# Learned estimates of DFT results for known or invented materials (not first-principles results)

According to ML-r2SCAN meta-GGA, glassy Sn0.49In0.26Mg0.25O1.62 (remark: a learned potential made the glass) has a static k value of 14.3.

According to ML-r2SCAN meta-GGA, glassy In0.07Si0.45Te0.48 (remark: a learned potential made the glass) has a static k value of 13.6.

At the ML-r2SCAN meta-GGA level, amorphous Zr66H15N19 at 2.310 g/cm³ (remark: a learned potential made the glass) shows a static k value of 17.2.

According to ML-r2SCAN meta-GGA, amorphous Al57Si17Y16B10 oxide (remark: a learned potential made the glass) has a static k value of 8.6.

At the ML-r2SCAN meta-GGA level, glassy Zn0.67In0.23Ga0.1O1.16 (remark: a learned potential made the glass) shows a static k value of 13.4.

According to ML-r2SCAN meta-GGA, glassy Sn0.58Ge0.22Zn0.2O1.8 (remark: a learned potential made the glass) has a static k value of 13.3.

At the ML-r2SCAN meta-GGA level, glassy In0.5Ga0.5Ox (remark: a learned potential made the glass) shows a static k value of 14.0.

According to ML-r2SCAN meta-GGA, a-SiO2–B2O3–La2O3 (68.4 mol% SiO2, 24.3 mol% B2O3, 7.2 mol% La2O3) (remark: a learned potential made the glass) has a static k value of 5.49.

According to ML-r2SCAN meta-GGA, glassy B0.46Si0.39Zn0.15O1.62 (remark: a learned potential made the glass) has a static k value of 4.56.

At the ML-r2SCAN meta-GGA level, amorphous Si81Fe19 oxynitride with 32% N (remark: a learned potential made the glass) shows a static k value of 6.44.

According to ML-r2SCAN meta-GGA, glassy Sn0.42Mg0.28Hf0.25In0.05O1.695 (remark: a learned potential made the glass) has a static k value of 15.0.

According to ML-r2SCAN meta-GGA, glassy Ge0.52As0.27Te0.21 (remark: a learned potential made the glass) has a static k value of 25.3.

According to ML-r2SCAN meta-GGA, glassy Te0.77La0.12In0.11O1.885 (remark: a learned potential made the glass) has a static k value of 19.9.

At the ML-r2SCAN meta-GGA level, glassy Ta0.81Al0.12Si0.07O2.345 (remark: a learned potential made the glass) shows a static k value of 15.1.

According to ML-r2SCAN meta-GGA, glassy Si0.5P0.25B0.25O2 (remark: a learned potential made the glass) has a static k value of 3.99.

According to ML-r2SCAN meta-GGA, glassy HfCaOxNy (Hf:Ca = 84:16, O:N = 90:10) (remark: a learned potential made the glass) has a static k value of 19.0.

At the ML-r2SCAN meta-GGA level, glassy Ga0.24Ge0.16Te0.06Se0.54 (remark: a learned potential made the glass) shows a static k value of 12.3.

According to ML-r2SCAN meta-GGA, glassy Al0.48Y0.21Hf0.19Ba0.12O1.535 (remark: a learned potential made the glass) has a static k value of 13.0.

According to ML-r2SCAN meta-GGA, amorphous Nb96Si4 oxide (remark: a learned potential made the glass) has a static k value of 23.0.

According to ML-r2SCAN meta-GGA, glassy In0.48Zn0.27B0.25O1.365 (remark: a learned potential made the glass) has a static k value of 12.8.

According to ML-r2SCAN meta-GGA, amorphous Si76S20Ta4 oxide (remark: a learned potential made the glass) has a static k value of 4.32.

According to ML-r2SCAN meta-GGA, a-HfO2–ZnO–SiO2 (67 mol% HfO2, 26 mol% ZnO, 7 mol% SiO2) (remark: a learned potential made the glass) has a static k value of 17.0.

At the ML-r2SCAN meta-GGA level, glassy Ti0.59Zr0.41O2 (remark: a learned potential made the glass) shows a static k value of 27.7.

According to ML-r2SCAN meta-GGA, glassy Hf0.79Ta0.17La0.04O2.065 (remark: a learned potential made the glass) has a static k value of 19.6.

According to ML-r2SCAN meta-GGA, glassy Ti0.36Te0.35Ta0.29O2.145 (remark: a learned potential made the glass) has a static k value of 23.0.

At the ML-r2SCAN meta-GGA level, amorphous Ti63B31Al6 oxide (remark: a learned potential made the glass) shows a static k value of 17.2.

At the ML-r2SCAN meta-GGA level, glassy Te0.85Se0.15 (remark: a learned potential made the glass) shows a static k value of 36.1.

According to ML-r2SCAN meta-GGA, a-Al2O3–HfO2–SrO (50.4 mol% Al2O3, 25.6 mol% HfO2, 24.1 mol% SrO) (remark: a learned potential made the glass) has a static k value of 10.7.

At the ML-r2SCAN meta-GGA level, glassy TiNbOxNy (Ti:Nb = 77:23, O:N = 40:60) (remark: a learned potential made the glass) shows a static k value of 36.3.

According to ML-r2SCAN meta-GGA, glassy HfTiMgOxNy (Hf:Ti:Mg = 79:17:4, O:N = 71:29) (remark: a learned potential made the glass) has a static k value of 23.9.

According to ML-r2SCAN meta-GGA, glassy Sr0.15As0.69Te0.16 (remark: a learned potential made the glass) has a static k value of 18.7.

According to ML-r2SCAN meta-GGA, amorphous As48Ga24Sn22Ge6 oxide (remark: a learned potential made the glass) has a static k value of 9.7.